Machine-learning estimates, not calculations

compound; functional; remark; ideal work of separation (W_sep) [J/m²]
Tm (0001)/ZrNi₃ (101̄0); ML-estimated r²SCAN+rVV10; -; 3.94
LaZn₅ (0001)/Al (100); ML-estimated r²SCAN+rVV10; -; 2.27
Nb₃B₄ (001)/Ca₃VN₃ (100); ML-estimated r²SCAN+rVV10; this method failed a lab check: work of separation; 1.26
Ti₂GaC (0001)/In (110); ML-estimated r²SCAN+rVV10; -; 3.02